Task: estimate the ML-r2SCAN+rVV10 result for Fr<sub>3</sub>RaPt<sub>2</sub>PbSb<sub>3</sub> in Pm.
Answer: bulk modulus B 21 GPa

Q: What does ML-r2SCAN on a learned potential's paths give for Sr migration by the interstitial mechanism in SrGe4O9 in P321 (charge: 2, path: the easiest)?
A: The migration energy barrier is 1.0 eV.

Q: What does ML-r2SCAN+rVV10 give for Y2Th4SnSe12 in Pm?
A: The effective mass (holes) is 0.7 mₑ.

Task: estimate the ML-RPBE result for the (114) facet of CaRe<sub>2</sub>Ge<sub>2</sub> in I4/mmm.
Answer: ΔE_H (RPBE) -0.6 eV